Surrogate-model predictions

Cu3Au-type PaIr3(100)/tetragonal dihafnium silicide (211) stack
functional: estimated r2SCAN+rVV10
work of separation W_sep: 5.47 J m-2

orthorhombic calcium zirconate (100)/orthorhombic La2TiO5(001) stack
functional: estimated r2SCAN+rVV10
work of separation W_sep: 1.69 J m-2

hexagonal tungsten diselenide (0001)/hexagonal InGaO3(0001) stack
functional: estimated r2SCAN+rVV10
work of separation W_sep: 0.26 J m-2

AlB2-type yttrium disilicide (10-10)/hexagonal hafnium(10-10) stack
functional: estimated r2SCAN+rVV10
work of separation W_sep: 3.33 J m-2

α2-Ti3Al(10-10)/tetragonal manganese(II) fluoride (110) stack
functional: estimated r2SCAN+rVV10
remark: this method failed a lab check: work of separation
work of separation W_sep: 2.41 J m-2

NaTl-type LiGa(100)/cubic ScPt3(100) stack
functional: estimated r2SCAN+rVV10
work of separation W_sep: 3.66 J m-2

copper(111)/wurtzite-structured zinc oxide (10−10) interface
functional: estimated r2SCAN+rVV10
remark: this method failed a lab check: a work of adhesion's change between two substrates
work of separation W_sep: 1.6 J m-2

Fd-3m Bi2Ru2O7(111) on P63/mmc CuS(0001)
functional: estimated r2SCAN+rVV10
work of separation W_sep: 1.42 J m-2

Fd-3m TiW(110) [bcc (110)] on Fm-3m Pt(110)
functional: estimated r2SCAN+rVV10
work of separation W_sep: 5.8 J m-2

hexagonal ruthenium(0001)/orthorhombic V3B4(001) stack
functional: estimated r2SCAN+rVV10
work of separation W_sep: 5.27 J m-2

Fm-3m VN(100) on Cmcm TaB(010)
functional: estimated r2SCAN+rVV10
work of separation W_sep: 3.5 J m-2

Pt(111) on Li-ended LiAlO2(101) (γ-LiAlO2 structure)
functional: estimated r2SCAN+rVV10
remark: this method failed a lab check: a work of adhesion's change between two substrates
work of separation W_sep: 0.82 J m-2

Pm-3m Ti3InN(100) on P6/mmm SrAg5(0001)
functional: estimated r2SCAN+rVV10
work of separation W_sep: 2.08 J m-2

Fm-3m LaH2(110) on I41/amd TiO2(112)
functional: estimated r2SCAN+rVV10
remark: this method failed a lab check: work of separation
work of separation W_sep: 1.33 J m-2

cubic cobalt monosilicide (110)/cubic iron rhodium (110) stack
functional: estimated r2SCAN+rVV10
work of separation W_sep: 3.76 J m-2

bcc vanadium(110)/cubic ZrIr3(110) stack
functional: estimated r2SCAN+rVV10
work of separation W_sep: 6.08 J m-2

hexagonal AuSn(0001)/trigonal lanthanum oxide (01-11) stack
functional: estimated r2SCAN+rVV10
remark: this method failed a lab check: work of separation
work of separation W_sep: 0.92 J m-2

cubic barium magnesium tungstate (100)/trigonal CaCd2Sb2(0001) stack
functional: estimated r2SCAN+rVV10
work of separation W_sep: 0.8 J m-2

A15 Nb3Te(111)/B2 VTc(111) stack
functional: estimated r2SCAN+rVV10
work of separation W_sep: 5.52 J m-2

WC-type molybdenum phosphide (10-10)/rhombohedral gallium fluoride (01-12) stack
functional: estimated r2SCAN+rVV10
remark: this method failed a lab check: work of separation
work of separation W_sep: 0.42 J m-2

scandium(0001)/rhenium diboride-structured rhenium diboride (11−20) interface
functional: estimated r2SCAN+rVV10
remark: this method has passed no lab check, and failed one on pairs that react
work of separation W_sep: 4.7 J m-2

Fm-3m LaMg3(110) on Pm-3m TiRu(110)
functional: estimated r2SCAN+rVV10
work of separation W_sep: 2.98 J m-2

rhombohedral Ti5Al2C3(0001)/hexagonal molybdenum ditelluride (0001) stack
functional: estimated r2SCAN+rVV10
remark: this method failed a lab check: work of separation
work of separation W_sep: 2.09 J m-2

fcc palladium(110)/hexagonal nickel antimonide (10-10) stack
functional: estimated r2SCAN+rVV10
work of separation W_sep: 2.98 J m-2